Machine-learning estimates, not calculations

{"compound": "Pmmn Cu3Ge(001) on P-3m1 Ni2In3(10-10)", "method": "ML-r²SCAN+rVV10", "work of separation [J/m2]": 2.28}
{"compound": "TmIn₃(100)/Cu₃Au(100) interface", "method": "ML-r²SCAN+rVV10", "work of separation [J/m2]": 2.68}
{"compound": "TiAlN₂(001) [rock salt (100)]/Ni₃Sn₄(100) interface", "method": "ML-r²SCAN+rVV10", "work of separation [J/m2]": 2.52}
{"compound": "ZrTe(101̄0)/LaCd(110) interface", "method": "ML-r²SCAN+rVV10", "work of separation [J/m2]": 1.44}
{"compound": "Ba₃SnO(100)/Pt(110) interface", "method": "ML-r²SCAN+rVV10", "work of separation [J/m2]": 3.31}
{"compound": "Pm-3n Nb3Au(100) on Pm-3m HfRu(100)", "method": "ML-r²SCAN+rVV10", "work of separation [J/m2]": 5.01}
{"compound": "Re(0001)/V₃Sb(100) interface", "method": "ML-r²SCAN+rVV10", "work of separation [J/m2]": 4.34}
{"compound": "V₃S(101)/NaRhO₂(0001) interface", "method": "ML-r²SCAN+rVV10", "remark": "this method failed a lab check: work of separation", "work of separation [J/m2]": 0.78}